Estimates from a network trained on simulations for real and hypothetical materials (not first-principles results)

We ran ML-r²SCAN+rVV10 on rhombohedral CuSn4Sb3 (R3m) and found that its ρ × λ (worst axis) is 104 ×10⁻¹⁶ Ω m².
When Sr2Rh4Sn3 (Cmce) is calculated with ML-r2SCAN, the ρ × λ (worst axis) is 36 ×10⁻¹⁶ Ω m².
When tetragonal MgAg2Ga (P4/mmm) is calculated with ML-r2SCAN, the ρ × λ (worst axis) is 11 ×10⁻¹⁶ Ω m².
We ran ML-r2SCAN on monoclinic Mg6PdZn5 (P2/m) and found that its ρ × λ (worst axis) is 14 ×10⁻¹⁶ Ω m².
We ran ML-r2SCAN on monoclinic Ti9C6Sb2 (C2/m) and found that its ρ × λ (worst axis) is 41 ×10⁻¹⁶ Ω m².
When orthorhombic V6MoRu5 (Immm) is calculated with ML-r2SCAN, the ρ × λ (worst axis) is 10 ×10⁻¹⁶ Ω m².
When monoclinic NbTaS3 (P21/m) is calculated with ML-r2SCAN, the ρ × λ (worst axis) is 67 ×10⁻¹⁶ Ω m².
We ran ML-r2SCAN on Sr4NiAl3 (Pmm2) and found that its ρ × λ (worst axis) is 64 ×10⁻¹⁶ Ω m².
We ran ML-r2SCAN on rhombohedral Ca2Er3Al (R-3m) and found that its ρ × λ (worst axis) is 47 ×10⁻¹⁶ Ω m².
We ran ML-r2SCAN on monoclinic Y4Lu8AlZn6Ag (Cm) and found that its ρ × λ (worst axis) is 51 ×10⁻¹⁶ Ω m².
We ran ML-r2SCAN on orthorhombic Ca3Hf18Ge6Pd4Pt2 (Cmmm) and found that its ρ × λ (worst axis) is 85 ×10⁻¹⁶ Ω m².
When orthorhombic Sr7Al4Ge9 (Fmm2) is calculated with ML-r2SCAN, the ρ × λ (worst axis) is 103 ×10⁻¹⁶ Ω m².